A fitted model's guesses for known or invented materials (not first-principles results):

Task: estimate the ML-r2SCAN result for Ti2TaB6 [P6/mmm].
Answer: R(633 nm) 53 %

Task: estimate the ML-r2SCAN result for Ca3Zr9ScZn7Cu2 [Immm].
Answer: R(633 nm) 57 %

Task: estimate the ML-r2SCAN result for LiZnGe [F-43m].
Answer: R(633 nm) 53 %

Task: estimate the ML-r2SCAN result for Sr2Sc3Zn8Ga4Pt [Pmmn].
Answer: R(633 nm) 57 %

Task: estimate the ML-r2SCAN result for Mg5ZrAu6 [C2/m].
Answer: R(633 nm) 74 %

Q: What does ML-r2SCAN give for CaLa2Al [P4/mmm]?
A: The R(633 nm) is 60 %.

Task: estimate the ML-r2SCAN result for Y2RuGeSi [C2/m].
Answer: R(633 nm) 44 %

Q: What does ML-r2SCAN give for Ti3Ir2Ge3 [P-43m]?
A: The R(633 nm) is 53 %.

Task: estimate the ML-r2SCAN result for MnZn2Al [P4/mmm].
Answer: R(633 nm) 55 %

Task: estimate the ML-r2SCAN result for Ti3Rh2Ag [Cmmm].
Answer: R(633 nm) 52 %

Task: estimate the ML-r2SCAN result for Li4IrCu [P6/mmm].
Answer: R(633 nm) 60 %

Task: estimate the ML-r2SCAN result for Cr4Ru3Ir [P4/mmm].
Answer: R(633 nm) 64 %